Machine-learning estimates, not calculations

cubic ScB$_{12}$(110)/A15 Nb$_{3}$Au(110) / ML-estimated r²SCAN+rVV10 / W$_{sep}$: 5.41 J/m²
hexagonal LaZn$_{5}$(0001)/cubic RbF(100) / ML-estimated r²SCAN+rVV10 (remark: this method failed a lab check: work of separation) / W$_{sep}$: 0.61 J/m²
antifluorite Na$_{2}$Te(111)/A-Nd$_{2}$O$_{3}$(0001) / ML-estimated r²SCAN+rVV10 / W$_{sep}$: 0.42 J/m²
cubic RhSi(111)/rhombohedral YOF(01$\bar{1}$2) / ML-estimated r²SCAN+rVV10 (remark: this method failed a lab check: work of separation) / W$_{sep}$: 1.33 J/m²
cubic RuAl(110)/tetragonal CuAl$_{2}$(110) / ML-estimated r²SCAN+rVV10 / W$_{sep}$: 3.82 J/m²
hexagonal Ti$_{3}$Se$_{4}$(10$\bar{1}$0)/orthorhombic Al$_{2}$TiO$_{5}$(010) / ML-estimated r²SCAN+rVV10 (remark: this method failed a lab check: work of separation) / W$_{sep}$: 1.35 J/m²
hexagonal Ta$_{3}$AlC$_{2}$(0001)/C49 ZrSi$_{2}$(010) / ML-estimated r²SCAN+rVV10 / W$_{sep}$: 5.41 J/m²
orthorhombic Si$_{2}$N$_{2}$O(100)/trigonal AlPO$_{4}$(10$\bar{1}$0) / ML-estimated r²SCAN+rVV10 / W$_{sep}$: 2.38 J/m²
B2 HoHg(100)/B1 LiF(100) / ML-estimated r²SCAN+rVV10 (remark: this method failed a lab check: work of separation) / W$_{sep}$: 0.59 J/m²
hexagonal YSi$_{2}$(10$\bar{1}$0)/rhombohedral Pd$_{20}$Te$_{7}$(01$\bar{1}$2) / ML-estimated r²SCAN+rVV10 / W$_{sep}$: 2.9 J/m²
monoclinic Sr$_{2}$Ru$_{3}$O$_{10}$(100)/t-ZrO$_{2}$(101) / ML-estimated r²SCAN+rVV10 (remark: this method failed a lab check: work of separation) / W$_{sep}$: 0.7 J/m²
tetragonal Hf$_{2}$Ge(101)/orthorhombic HfSi(210) / ML-estimated r²SCAN+rVV10 / W$_{sep}$: 3.05 J/m²